Machine-learning estimates for possibly hypothetical materials.

When Be10 Ca1 S12 Zn1 (space group P6_3/mmc, No. 194) (temperature: 300) is calculated with ML-r2SCAN, the average LTC at 300 K excluding isotope scattering, from r2SCAN Boltzmann transport calculations is 10.5 W/m-K.

We ran ML-r2SCAN on Ca2 N1 O6 Sc1 (space group P2_1/c, No. 14) (temperature: 300) and found that its average LTC at 300 K excluding isotope scattering, from r2SCAN Boltzmann transport calculations is 4.5 W/m-K.

When Bi1 P2 Rb1 S6 (space group P2_1, No. 4) (absolute temperature 300 K) is calculated with ML-r²SCAN+rVV10, the lattice thermal conductivity κl in the absence of isotopic disorder is 0.54 W/m-K.

When Ba1 Hf2 O5 (space group C2/m, No. 12) is calculated with ML-r2SCAN, the average LTC at 300 K excluding isotope scattering, from r2SCAN Boltzmann transport calculations is 1.95 W/m-K.

When K1 Mo1 O6 Ta1 (space group Pnma, No. 62) (absolute temperature 300 K) is calculated with ML-r2SCAN, the lattice thermal conductivity κl in the absence of isotopic disorder is 1.49 W/m-K.

We ran ML-r²SCAN+U on KFeGaF6 (space group C2/c) (at 300 K) and found that its lattice thermal conductivity κl in the absence of isotopic disorder is 1.59 W/m-K.

When Bi1 O4 V1 (space group P4/nbm, No. 125) (temperature: 300) is calculated with ML-r2SCAN, the average LTC at 300 K excluding isotope scattering, from r2SCAN Boltzmann transport calculations is 1.92 W/m-K.

We ran ML-r2SCAN on Cd1 Cu2 O3 (space group P-3m1, No. 164) and found that its average LTC at 300 K excluding isotope scattering, from r2SCAN Boltzmann transport calculations is 9.3 W/m-K.

When N2 S1 Th2 (space group P-3m1, No. 164) is calculated with ML-r2SCAN, the average LTC at 300 K excluding isotope scattering, from r2SCAN Boltzmann transport calculations is 17.7 W/m-K.

When Cd1 Cs1 Dy1 Se3 (space group Cmcm, No. 63) (absolute temperature 300 K) is calculated with ML-r²SCAN+rVV10, the lattice thermal conductivity κl in the absence of isotopic disorder is 1.32 W/m-K.

We ran ML-r2SCAN on ordered Zn0.5Hg0.5Se (space group I-42d, No. 122) (absolute temperature 300 K) and found that its lattice thermal conductivity κl in the absence of isotopic disorder is 0.91 W/m-K.

When Be2CaSe3 (space group Cmc21) (temperature: 300) is calculated with ML-r2SCAN, the average LTC at 300 K excluding isotope scattering, from r2SCAN Boltzmann transport calculations is 5.4 W/m-K.

We ran ML-r²SCAN+rVV10 on SnSi3Te4 (space group R3m) and found that its average LTC at 300 K excluding isotope scattering, from r2SCAN Boltzmann transport calculations is 2.19 W/m-K.

We ran ML-r²SCAN+rVV10 on K3Mg2Ga5Se8S3 (space group R3m) (at 300 K) and found that its lattice thermal conductivity κl in the absence of isotopic disorder is 1.49 W/m-K.

We ran ML-r²SCAN+rVV10 on SrCaSiAg4S10 (space group Ama2) (temperature: 300) and found that its average LTC at 300 K excluding isotope scattering, from r2SCAN Boltzmann transport calculations is 0.51 W/m-K.

We ran ML-r²SCAN+rVV10 on CaMgTe2 (space group Pnma) (at 300 K) and found that its lattice thermal conductivity κl in the absence of isotopic disorder is 1.01 W/m-K.